Estimates from a network trained on simulations for materials that may not exist (not simulated directly):

compound & space group & theory & surface energy per unit area [J/m²] \\
\hline
GaMn5 (010) & C2/m & ML-r2SCAN & 1.5 \\